formula; symmetry; system; method; remark; result
film of ScPt3 on gallium antimonide (001); -; -; ML-r²SCAN with HSE06 band edges; this method failed a lab check; φBn 0.39 eV
La5Si2Te2; Cmce; neutral Te vacancy, Te-rich; ML-r²SCAN+rVV10; -; E_form 4.49 eV
GaPb; P6_3/mmc, no. 194; (10-10) slab; ML-r2SCAN; -; surface formation energy 0.40 J/m2
PtW on amorphous ZrO2; -; -; ML-r2SCAN; "a learned potential made the glass; this method failed a lab check"; gate electrode EWF 4.42 eV
GdCu3O4; Pm-3n, no. 223; (100) slab; ML-r2SCAN; -; WF 3.53 eV
CdZn2O3; Cc, no. 9; -; ML-r²SCAN+rVV10; -; r2SCAN-BTE orientationally averaged lattice thermal conductivity at 300 K in the isotopically pure limit 10.1 W m⁻¹ K⁻¹
C6H8NNaO5; Ima2, no. 46; (010) slab, from the bulk band edges; ML-HSE06; -; ionization potential (IP) 6.40 eV
ordered Sr0.5Ca0.5Pt5; Pmmm, no. 47; -; ML-r2SCAN; -; formation enthalpy -0.60 eV/atom